Note: every value here is a machine-learned estimate of the named method's result; none was calculated or measured. Some random noise has been added.

With the ML-estimated HSE06 functional, the binding energy for one As atom in place of a host W atom with interstitial Pt as its nearest neighbour in WSe2 (P63/mmc) (remark: all defects neutral) works out to 2.0 eV.
Question: For Zn on the B sublattice as a nearest neighbour of interstitial Co in bulk hexagonal BN, what is the pair dissociation energy (energy needed to split the neutral pair into isolated neutral defects) in ML-estimated HSE06? Answer: about 5.0 eV.
The ML-estimated r2SCAN number for the work of separation after relaxation of Sn(100)/rock salt-type ZrN(001) with F at 0.83 monolayer coverage between film and substrate (remark: not checked against measurements) is 0.0 J/m².
The ML-estimated r2SCAN dopant segregation energy (best interface site relative to the semiconductor interior, negative if the interface is preferred) for a substitutional Si atom at an interface site in the V3Pt/Ge(110) stack (remark: an idealized interface) is 0.0 eV.
